MgB2O4 [R-3] | ML-r2SCAN and r2SCAN+rVV10 | static dielectric constant κ 6.6
SrN3 [Aea2] | ML-r2SCAN | static dielectric constant κ 10.1